# Output of a DFT surrogate for materials that may not exist

[ML-r²SCAN] amorphous Ni–Ta–Zn alloy (67 at.% Ni, 25 at.% Ta and 8 at.% Zn) (remark: a learned potential made the glass; the modulus is about 15% above a fully relaxed glass's): E = 141 GPa
[ML-r²SCAN] amorphous W77Ni23 (remark: a learned potential made the glass; the modulus is about 15% above a fully relaxed glass's): E = 210 GPa
[ML-r2SCAN+rVV10] a-Ga–Ge–Te (64 at.% Ga, 6 at.% Ge and 30 at.% Te) (remark: a learned potential made the glass): E = 53 GPa
[ML-r2SCAN+rVV10] a-Ge–Te–Se (33 at.% Ge, 33 at.% Te and 34 at.% Se) (remark: a learned potential made the glass): E = 19 GPa
[ML-r2SCAN+rVV10] a-K0.69La0.24Nb0.07Ox (remark: a learned potential made the glass): E = 34 GPa
[ML-r2SCAN+rVV10] a-Ge–Te–S (22 at.% Ge, 23 at.% Te and 55 at.% S) (remark: a learned potential made the glass): E = 15 GPa
[ML-r2SCAN+rVV10] a-Sn–La–S (11 at.% Sn, 5 at.% La and 84 at.% S) (remark: a learned potential made the glass): E = 16 GPa
[ML-r2SCAN+rVV10] amorphous Ta33H36N21C10 at 2.038 g/cm³ (remark: a learned potential made the glass): E = 155 GPa
[ML-r²SCAN] amorphous Ti–Zr–Al alloy (72 at.% Ti, 19 at.% Zr and 9 at.% Al) (remark: a learned potential made the glass; the modulus is about 15% above a fully relaxed glass's): E = 88 GPa
[ML-r2SCAN+rVV10] amorphous In16Se36Te48 (remark: a learned potential made the glass): E = 22 GPa
[ML-r2SCAN+rVV10] a-Hf0.45Ti0.39Y0.16Ox (remark: a learned potential made the glass): E = 133 GPa
[ML-r2SCAN+rVV10] a-Si-Zr-B-O-N (cation ratio Si:Zr:B = 57:25:18, N/(N+O) = 0.5) (remark: a learned potential made the glass): E = 129 GPa
[ML-r2SCAN+rVV10] a-Te0.46Al0.29Si0.25Ox (remark: a learned potential made the glass): E = 58 GPa
[ML-r2SCAN+rVV10] amorphous Al49Hf27La12Ba12 oxide (remark: a learned potential made the glass): E = 105 GPa
[ML-r2SCAN+rVV10] amorphous Zn76Sn13Al11 oxide (remark: a learned potential made the glass): E = 103 GPa
[ML-r2SCAN+rVV10] a-Ni–Si–C–N (7 at.% Ni, 67 at.% Si, 9 at.% C and 17 at.% N, ρ = 2.835 g/cm³) (remark: a learned potential made the glass): E = 182 GPa
[ML-r2SCAN+rVV10] a-Al-Si-Ba-O-N (cation ratio Al:Si:Ba = 50:42:8, N/(N+O) = 0.3) (remark: a learned potential made the glass): E = 131 GPa
[ML-r²SCAN] amorphous Co–Sc–B alloy (71 at.% Co, 4 at.% Sc and 25 at.% B) (remark: a learned potential made the glass; the modulus is about 15% above a fully relaxed glass's): E = 183 GPa
[ML-r2SCAN+rVV10] amorphous Hf86Si7Ta7 oxide (remark: a learned potential made the glass): E = 141 GPa
[ML-r2SCAN+rVV10] a-Ge–As–Te–S (19 at.% Ge, 6 at.% As, 20 at.% Te and 55 at.% S) (remark: a learned potential made the glass): E = 15 GPa
[ML-r2SCAN+rVV10] a-Zn0.63W0.27Si0.1Ox (remark: a learned potential made the glass): E = 62 GPa
[ML-r2SCAN+rVV10] a-Bi–Se (24 at.% Bi and 76 at.% Se) (remark: a learned potential made the glass): E = 18 GPa
[ML-r2SCAN+rVV10] a-P0.64Zn0.36Ox (remark: a learned potential made the glass): E = 53 GPa
[ML-r2SCAN+rVV10] a-LaPOx (La:P = 84:16) (remark: a learned potential made the glass): E = 74 GPa
[ML-r²SCAN] amorphous Fe–Co–Hf alloy (61 at.% Fe, 26 at.% Co and 13 at.% Hf) (remark: a learned potential made the glass; the modulus is about 15% above a fully relaxed glass's): E = 144 GPa
[ML-r2SCAN+rVV10] a-Sn0.59Ta0.41Ox (remark: a learned potential made the glass): E = 112 GPa
[ML-r2SCAN+rVV10] a-Nb0.48Ta0.43Si0.09Ox (remark: a learned potential made the glass): E = 74 GPa
[ML-r2SCAN+rVV10] a-Hf-Al-Si-Mg-O-N (cation ratio Hf:Al:Si:Mg = 45:44:6:5, N/(N+O) = 0.83) (remark: a learned potential made the glass): E = 185 GPa
[ML-r2SCAN+rVV10] a-B0.58Si0.42Ox (remark: a learned potential made the glass): E = 35 GPa
[ML-r2SCAN+rVV10] a-GeInHfSnOx (Ge:In:Hf:Sn = 76:14:7:3) (remark: a learned potential made the glass): E = 63 GPa
[ML-r2SCAN+rVV10] a-Sc–C–O–H (8 at.% Sc, 65 at.% C, 5 at.% O and 22 at.% H, ρ = 2.606 g/cm³) (remark: a learned potential made the glass): E = 319 GPa
[ML-r2SCAN+rVV10] a-Ge–Te–Se–S (59 at.% Ge, 12 at.% Te, 8 at.% Se and 21 at.% S) (remark: a learned potential made the glass): E = 42 GPa